{"formula": "BaZn2Hf2O7", "sg": "P2/m", "xc": "ML-DFT-r2SCAN", "high-frequency relative permittivity": 4.02}
{"formula": "LiBaPS4", "sg": "Pnma", "xc": "ML-r2SCAN and r2SCAN+rVV10", "high-frequency relative permittivity": 4.30}